Surrogate-model predictions for known or invented materials.

- MgW2O6 [P42/mnm]: ML-r2SCAN meta-GGA average electron effective mass 2.5 m_e
- K0.5Ag0.5Nb0.5Sb0.5O3/La0.5Bi0.5Sc0.5In0.5O3 on BaSn0.5Ti0.5O3(001): an ML model of a dielectric-dependent hybrid + SOC (remark: this method failed a lab check) VBO (K₀.₅Ag₀.₅Nb₀.₅Sb₀.₅O₃ relative to La₀.₅Bi₀.₅Sc₀.₅In₀.₅O₃) -0.7 eV
- Sr₀.₅Ba₀.₅HfO₃/YInO₃, pseudomorphic on Ba₀.₅Sr₀.₅HfO₃(001): an ML model of a dielectric-dependent hybrid + SOC (remark: this method failed a lab check) CBO (YInO₃ relative to Ba₀.₅Sr₀.₅HfO₃) -0.9 eV
- GaSb/In₀.₁₈₇₅Al₀.₆₂₅Ga₀.₁₈₇₅As₀.₂₅Sb₀.₇₅, pseudomorphic on GaSb(001): ML-HSE06 + SOC (remark: this method failed a lab check) CBO (In₀.₁₈₇₅Al₀.₆₂₅Ga₀.₁₈₇₅As₀.₂₅Sb₀.₇₅ relative to GaSb) 0.3 eV
- MgGeN [P-3m1], neutral nitrogen vacancy, nitrogen-rich environment: ML-r2SCAN meta-GGA formation energy E_f 1.7 eV
- Sm3Cr2Si3 [Cmcm], (010) surface: ML-r2SCAN meta-GGA vacuum work function 2.8 eV
- PdNi₅K₃F₁₆ [C2/m]: ML-r2SCAN+U and HSE06 electronic part of the relative permittivity (εel) 2.4
- (100) Ta₇Zr surface [P4/mmm]: ML-r2SCAN meta-GGA surface energy σ 2.4 J/m2